Estimated by a model fitted to DFT

{"compound": "Fm-3m ZrC(100) on F-43m InP(110)", "method": "ML-estimated r2SCAN+rVV10", "remark": "this method failed a lab check: work of separation", "work of separation [J/m²]": 0.97}
{"compound": "I4/mmm HfH2(112) covered by P6/mmm NbB2(0001)", "method": "ML-estimated r2SCAN+rVV10", "work of separation [J/m²]": 3.41}
{"compound": "I-42d AgGaSe2(101) covered by Fd-3m SrPd2(100)", "method": "ML-estimated r2SCAN+rVV10", "remark": "this method failed a lab check: work of separation", "work of separation [J/m²]": 1.93}
{"compound": "I-42d CuBSe2(110) covered by P6/mmm YGa2(0001)", "method": "ML-estimated r2SCAN+rVV10", "remark": "this method failed a lab check: work of separation", "work of separation [J/m²]": 1.89}
{"compound": "Fm-3m Ir(111) on Pnnm CaCl2(010)", "method": "ML-estimated r2SCAN+rVV10", "remark": "this method failed a lab check: work of separation", "work of separation [J/m²]": 0.71}
{"compound": "Pm-3m ScPt3(111) covered by Pm-3m MgAg(100)", "method": "ML-estimated r2SCAN+rVV10", "work of separation [J/m²]": 2.96}
{"compound": "P6_3/m Nb3S4(11-20) covered by Im-3m W(110)", "method": "ML-estimated r2SCAN+rVV10", "work of separation [J/m²]": 2.29}
{"compound": "P4/mmm CuAu(110) covered by C2/m Ni3Sn4(20-1)", "method": "ML-estimated r2SCAN+rVV10", "work of separation [J/m²]": 2.23}
{"compound": "Im-3m W(111) covered by P-3m1 PtTe2(0001)", "method": "ML-estimated r2SCAN+rVV10", "work of separation [J/m²]": 2.15}
{"compound": "P4/mmm CuAu(101) on P63/mmc Re(0001)", "method": "ML-estimated r2SCAN+rVV10", "work of separation [J/m²]": 3.71}
{"compound": "Pm-3m MgAu(111) covered by I4/mmm Gd2BiO2(103)", "method": "ML-estimated r2SCAN+rVV10", "work of separation [J/m²]": 1.19}
{"compound": "Pm-3m PdCu3(100) covered by R-3m Ti5Al2C3(0001)", "method": "ML-estimated r2SCAN+rVV10", "work of separation [J/m²]": 4.59}
{"compound": "Imma Zn2SnO4(001) [spinel (100)] on I4/mmm Sr2ZnN2(001)", "method": "ML-estimated r2SCAN+rVV10", "work of separation [J/m²]": 1.78}
{"compound": "Fm-3m Co2MnSn(100) on Im-3m W(110)", "method": "ML-estimated r2SCAN+rVV10", "work of separation [J/m²]": 5.25}
{"compound": "Pnma Ni2Si(101) covered by Pnma Co2Si(101)", "method": "ML-estimated r2SCAN+rVV10", "work of separation [J/m²]": 5.56}
{"compound": "Fd-3m MgSc2S4(100) covered by Cmcm VB(010)", "method": "ML-estimated r2SCAN+rVV10", "remark": "this method failed a lab check: work of separation", "work of separation [J/m²]": 1.82}